Estimated by a model fitted to DFT

* 4H-SiC [P63mc], F at an interstitial site adjacent to a single K atom replacing C: ML-estimated HSE06 binding energy (positive if they attract) (K_C(-1) + F_i(-1) → K_C–F_i(-2)) 1.32 eV
* BN [F-43m], O in place of one N atom beside a F_N substitution: ML-HSE06 (remark: shallow levels aren't counted) thermodynamic charge transition level (+1/-1) from the valence band 4.66 eV